Estimates, from a fitted model

ML-estimated volume per atom (CaO6OsSr2): 13.9 Å³ per atom

ML-estimated volume per atom (LiTaZnSe4): 25 Å³ per atom